Estimates, from a fitted model

Columns: ML-estimated smallest direct gap [eV]; ML-estimated shear modulus [GPa]
lanthanum bismuth oxide (La0.47Bi1.53O3) 3.1, 33
Al4GeO4 3.2, 57
zinc bismuth oxide (ZnBi2O4) 3.0, 28
calcium indium selenide (CaIn2Se4) 2.5, 17
BaSrS4Ge 3.6, 18
Na2Cr3S10 1.7, 21
rhombohedral strontium bismuth niobium oxide (Sr2BiNbO6) (R-3) 3.3, 51
lithium selenide (LiSe) 1.9, 16
tantalum copper iodide (TaCu3I4) 1.5, 12
Rb3GdCl6 6.1, 8
cesium titanium carbide (Cs2TiC2) 1.8, 11
lithium tantalum silver telluride (LiTaAg2Te4) 1.9, 6.9
Na2MoC3SeP3 1.9, 15
iron rhodium fluoride (Fe2RhF7) 3.0, 32
Mg2Zn4Te5S 2.5, 20
La0.1Mo0.9S2 1.2, 40
ZrHP 1.4, 90
Na2Al2SeS3 4.3, 14
rhombohedral cerium thallium selenide (CeTlSe2) (R-3m) 1.4, 20
Cu0.98Zn0.02BiW2O8 2.0, 42
GeS0.7Se0.3 1.4, 22
barium manganese hydride (Ba3Mn2H12) 2.5, 24
GeO0.9Se0.1 2.6, 28
EuSI 1.6, 15
CoWI6O19 2.8, 20
Rb2PdCl0.25Br5.75 1.5, 6.8
tetragonal silver aluminum sulfide (AgAl5S8) (P-42m) 3.5, 23
Mn0.1SeZn0.9 2.5, 26
lead indium selenide (PbIn6Se10) 1.8, 15
Zr4H7NO2Br2 3.3, 30
KCl0.4Br0.6 7.1, 8